Values estimated by a neural network for materials that may not exist (not calculations):

ML-r²SCAN predicts that La3B2Mo2Rh3O18 (P63, No. 173) has a largest longitudinal piezoelectric modulus d of 7 pC/N. ML-r2SCAN+rVV10 and r2SCAN gives CaAu2GeSe3S (P1) a largest longitudinal piezoelectric modulus d of 33 pC/N. ML-r²SCAN predicts that Cu2MgHgS4 (I-42m, No. 121) has a largest longitudinal piezoelectric modulus d of 9 pC/N. ML-r2SCAN+U and HSE06 predicts that Sr5TaCr2Fe3Si2O21 (P1, No. 1) has a largest longitudinal piezoelectric modulus d of 8 pC/N. ML-r²SCAN predicts that BaTiCuWO6 (F-43m) has a largest longitudinal piezoelectric modulus d of 7 pC/N. ML-r²SCAN gives Cu4TeP10 (R3m, No. 160) a largest longitudinal piezoelectric modulus d of 2 pC/N. ML-r²SCAN gives BaSrAg2Se2F2 (P4mm, No. 99) a largest longitudinal piezoelectric modulus d of 3 pC/N. ML-r²SCAN gives BiCrO3 (R3m) a largest longitudinal piezoelectric modulus d of 40 pC/N. ML-r²SCAN predicts that AgCd2GaSe4 (I-42m) has a largest longitudinal piezoelectric modulus d of 5 pC/N. ML-r2SCAN+U and HSE06 gives Li2Y2Zn2NiSn6O19 (P2221) a largest longitudinal piezoelectric modulus d of 1 pC/N. ML-r2SCAN+U and HSE06 gives Te3B7O13Br (F-43c, No. 219) a largest longitudinal piezoelectric modulus d of 6 pC/N. ML-r2SCAN and HSE06 gives KAgSnS3 (Pc) a largest longitudinal piezoelectric modulus d of 11 pC/N.